Machine-learning estimates, not calculations

P at a site normally held by Si and substitutional N on the Si site on neighbouring sites in 4H-SiC was studied in ML-predicted HSE06, where its binding energy (positive if they attract) (N_Si(-1) + P_Si(+1) → N_Si–P_Si(0)) equals 0.99 eV. The Ag_Hf-Mn_i pair in monoclinic HfO2 was studied in ML-HSE06, where its binding energy of the 0 complex equals 3.14 eV. A Ca atom occupying a Ga site beside a Ba_Ga substitution in wurtzite GaN (P63mc) was studied in ML-HSE06, where its equilibrium binding energy at the conduction band's bottom equals -0.32 eV. A Cu atom at an interstitial site next to interstitial Cu in diamond was studied in ML-HSE06, where its fixed-charge binding energy (q = +1) equals 0.86 eV. Zr(i)^0 in Si (Fd-3m) (diamond-cubic) was studied in ML-predicted r2SCAN, where its migration barrier equals 2.18 eV. Within ML-estimated HSE06, interstitial Cu next to interstitial Na in h-BN (P63/mmc) is found to have a defect-pair binding energy for Cu_i(-1) + Na_i(+1) → Cu_i–Na_i(0) of 2.19 eV. An interstitial K atom directly beside one Be atom in place of a host Al atom in α-Al2O3 was studied in estimated HSE06, where its energy gain upon Be_Al(-1) + K_i(+1) → Be_Al–K_i(0) equals 1.01 eV. Within surrogate HSE06, Ba on Si's site next to P on Si's site in α-quartz SiO2 is found to have a binding energy at E_F = the valence band's top of -0.01 eV. A nearest-neighbor pair of a V_B vacancy and O at an As site in zinc-blende BAs was studied in ML-predicted HSE06 (remark: shallow levels aren't counted), where its transition level above valence band (-1/-2) equals 1.07 eV. Within ML-predicted HSE06, a single W atom replacing Zr paired with P on the O sublattice at nearest-neighbour distance in m-ZrO2 is found to have a fixed-charge binding energy (q = -2) of 0.54 eV. Within ML-HSE06, interstitial K directly beside the O interstitial in bixbyite In2O3 (remark: shallow levels aren't counted) is found to have a (+2/+1) level measured from the valence band maximum of 0.56 eV. The Ag_Ga-Ca_Ga complex in β-Ga2O3 was studied in ML-estimated HSE06 (remark: shallow levels aren't counted), where its position of the 0/-1 level above the VBM equals 1.08 eV.